Machine-learning estimates, not calculations

We ran surrogate HSE06 on P at a site normally held by Si and a vacant C site on neighbouring sites in 4H-SiC (P63mc) (remark: shallow levels aren't counted) and found that its transition level above valence band (+3/+2) is 0.67 eV. We ran ML-predicted HSE06 on Be on Hf's site next to interstitial C in baddeleyite-type HfO2 (remark: shallow levels aren't counted) and found that its thermodynamic charge transition level (-2/-4) from the valence band is 4.54 eV.